Output of a DFT surrogate for known or invented materials

Na₂FeScSi₄O₁₂ (C2); ML-r2SCAN+U; estimated smallest valence-to-conduction band separation at the same k-point: 3.3 eV
C₁₂H₂₁F₂NO₃S (P2₁); ML-r2SCAN+rVV10; estimated smallest valence-to-conduction band separation at the same k-point: 4.8 eV